formula & symmetry & case & functional & remark & result \\
\hline
film of Bi2O2Se(103) on hexagonal CdS(11-20) & - & - & ML-r2SCAN+rVV10 with HSE06 band edges & - & hole barrier from Bi2O2Se into CdS 0.5 eV \\
Sr16Ca6In19Pd2Rh9 & C2/m & - & ML-r²SCAN & - & bulk resistivity at room temperature 81 μΩ-cm \\
K2CeCl6(0001) surface & P-3m1 & from the bulk band edges & ML-HSE & - & ionization potential (IP) 8.2 eV \\
amorphous In48Sn43Zr9 oxide & - & - & ML-r2SCAN+rVV10 & a learned potential made the glass & Young's modulus E 119 GPa \\
BaZr4(TaO4)6 & R-3 & - & ML-r²SCAN & - & high-frequency relative permittivity 4.6 \\
As–Te–S glass (43 at.% As, 32 at.% Te and 25 at.% S) & - & - & ML-r2SCAN with HSE06's shift & a learned potential made the glass; this method failed a lab check & predicted Tauc bandgap E_g 1.0 eV \\
ZnAuNaSe3(112) surface & Cm & - & ML-r2SCAN+rVV10 & - & surface energy σ 0.4 J/m² \\
TiCo6Si6 & P6/mmm & - & ML-r²SCAN & without LO-TO splitting & highest Γ-point phonon frequency 493 cm-1 \\